Surrogate-model predictions

estimated r2SCAN+rVV10 run on Fm-3m Al(100) on P213 OsSi(110) (remark: this method failed a lab check: work of separation) finished: work of interfacial separation = 3.33 J/m²
estimated r2SCAN+rVV10 run on ZrRh3(111) grown on MnAs(10-10) finished: work of interfacial separation = 2.83 J/m²
estimated r2SCAN+rVV10 run on Al(110) grown on Cu3Au(100) finished: work of interfacial separation = 2.96 J/m²
estimated r2SCAN+rVV10 run on Ta(110) grown on BAs(110) (remark: this method failed a lab check: work of separation) finished: work of interfacial separation = 4.1 J/m²
estimated r2SCAN+rVV10 run on Au(111)/Ti2N(110) (remark: this method has passed no lab check, and failed one on pairs that react) finished: work of separation (WoS) = 3.34 J/m²
estimated r2SCAN+rVV10 run on NiAl(110) on Al2O3(100) (β-gallia structure) (remark: this method failed a lab check: a work of adhesion's change between two substrates) finished: work of separation (WoS) = 0.55 J/m²
estimated r2SCAN+rVV10 run on cubic C(110) grown on GeS(001) finished: work of interfacial separation = 1.65 J/m²
estimated r2SCAN+rVV10 run on WSe2(0001) grown on PtAs2(110) finished: work of interfacial separation = 0.34 J/m²
estimated r2SCAN+rVV10 run on Co2FeAl(110) grown on LaPt2(100) finished: work of interfacial separation = 3.18 J/m²
estimated r2SCAN+rVV10 run on P63/mmc Cr2AlC(0001) on Cmcm YGe(001) finished: work of interfacial separation = 3.05 J/m²
estimated r2SCAN+rVV10 run on V5Si3(100) grown on V(100) finished: work of interfacial separation = 4.81 J/m²
estimated r2SCAN+rVV10 run on Cr3C(010) grown on TiSe2(0001) finished: work of interfacial separation = 2.41 J/m²
estimated r2SCAN+rVV10 run on Fm-3m SrO(100) on P21/m HfSe3(001) finished: work of interfacial separation = 0.42 J/m²
estimated r2SCAN+rVV10 run on Ta3B2(100) grown on V3S(101) finished: work of interfacial separation = 4.58 J/m²
estimated r2SCAN+rVV10 run on Pmn21 Cu2CdSiSe4(110) on P-3m1 CaCd2P2(10-11) finished: work of interfacial separation = 0.56 J/m²
estimated r2SCAN+rVV10 run on Ni2Ge(100) grown on PrHg(110) finished: work of interfacial separation = 2.57 J/m²
estimated r2SCAN+rVV10 run on Pm-3m TmTl(100) on Pnma CaTiO3(010) (remark: this method failed a lab check: work of separation) finished: work of interfacial separation = 3.49 J/m²
estimated r2SCAN+rVV10 run on WTe2(001) grown on CoSi(111) finished: work of interfacial separation = 1.84 J/m²
estimated r2SCAN+rVV10 run on Fm-3m Cu(100) on Fm-3m Ba2MgWO6(100) (remark: this method failed a lab check: work of separation) finished: work of interfacial separation = 1.23 J/m²
estimated r2SCAN+rVV10 run on SiTe2(10-10) grown on trigonal La2O3(0001) (remark: this method failed a lab check: work of separation) finished: work of interfacial separation = 0.31 J/m²
estimated r2SCAN+rVV10 run on NbAu2(11-20) grown on Be(0001) finished: work of interfacial separation = 3.76 J/m²
estimated r2SCAN+rVV10 run on P21/m ZrSe3(001) on Pnnm FeAs2(010) finished: work of interfacial separation = 0.28 J/m²
estimated r2SCAN+rVV10 run on Fm-3m Ca(110) on P63/mmc Os(10-10) finished: work of interfacial separation = 2.92 J/m²
estimated r2SCAN+rVV10 run on P63/mmc Be(10-10) on P42/mnm MoO2(001) finished: work of interfacial separation = 3.2 J/m²
estimated r2SCAN+rVV10 run on Zr(0001)/NiGe(111) (remark: this method has passed no lab check, and failed one on pairs that react) finished: work of separation (WoS) = 3.71 J/m²
estimated r2SCAN+rVV10 run on P6/mmm MgB2(10-10) on I41md NbP(103) finished: work of interfacial separation = 3.18 J/m²
estimated r2SCAN+rVV10 run on HfSe2(0001) grown on Ag2GeS3(010) finished: work of interfacial separation = 0.29 J/m²
estimated r2SCAN+rVV10 run on Pd4Se(001) grown on HgIn(10-14) finished: work of interfacial separation = 3.04 J/m²
estimated r2SCAN+rVV10 run on NbGe2(10-10) grown on NiMnSb(110) finished: work of interfacial separation = 2.35 J/m²
estimated r2SCAN+rVV10 run on Ta5B6(111) grown on Nb2B3(010) finished: work of interfacial separation = 5.13 J/m²
estimated r2SCAN+rVV10 run on BaSiN2(010) grown on BiGaO3(001) finished: work of interfacial separation = 0.59 J/m²
estimated r2SCAN+rVV10 run on Pm-3n Nb3Sn(100) on I-4 Cu2ZnSnS4(100) (remark: this method failed a lab check: work of separation) finished: work of interfacial separation = 2.72 J/m²